Surrogate-model predictions

Ce(001) on PdSi(011) (MnP structure) by ML-r2SCAN+rVV10 (remark: this method has passed no lab check, and failed one on pairs that react) → ideal work of separation (W_sep) 3.14 J/m²
R-3m Bi(01-12) on I-4 Ni3P(110) by ML-r2SCAN+rVV10 → separation work 1.51 J/m²
P4/mmm MnPt(101) on P-3m1 Ti2O(10-10) by ML-r2SCAN+rVV10 → separation work 4.22 J/m²
Co₂MnSi(110) on a cubic GaN(110) substrate by ML-r2SCAN+rVV10 (remark: this method failed a lab check: work of separation) → separation work 2.05 J/m²
CsCl(110) on a FeAs₂(010) substrate by ML-r2SCAN+rVV10 → separation work 0.23 J/m²
V₂C(110) on a RbI(100) substrate by ML-r2SCAN+rVV10 (remark: this method failed a lab check: work of separation) → separation work 0.6 J/m²
hexagonal La(0001) on a Na₃P(101̄0) substrate by ML-r2SCAN+rVV10 (remark: this method failed a lab check: work of separation) → separation work 0.85 J/m²
CuAl₂(211) on a NdGa₂(101̄2) substrate by ML-r2SCAN+rVV10 → separation work 2.43 J/m²
IrSi(011) on a ZrMo₂(100) substrate by ML-r2SCAN+rVV10 → separation work 4.64 J/m²
Dy(101̄0) on a NiB(010) substrate by ML-r2SCAN+rVV10 → separation work 3.27 J/m²
P63/mmc Tb(10-10) on P4/nmm WO3(001) by ML-r2SCAN+rVV10 (remark: this method failed a lab check: work of separation) → separation work 4.06 J/m²
WSi₂(001) on a SrMg₂As₂(0001) substrate by ML-r2SCAN+rVV10 (remark: this method failed a lab check: work of separation) → separation work 1.3 J/m²